## Ba$_{9}$Sr$_{6}$La$_{10}$Sb$_{20}$ (C222$_{1}$, no. 20)
ML-DFT (r2SCAN) results
hole mass: 0.53 m₀

## Na2Li5Pa2GaI8Br6 (C2/m)
ML-r²SCAN+rVV10 results
hole mass: 14.2 m₀

## C$_{22}$H$_{30}$O$_{6}$S$_{2}$ (P$\bar{1}$, no. 2)
ML-r²SCAN+rVV10 results
hole mass: 8.8 m₀

## Mo$_{2}$W$_{3}$Se$_{8}$S$_{3}$O$_{8}$ (P3m1, no. 156)
ML-r²SCAN+rVV10 results
hole mass: 1.24 m₀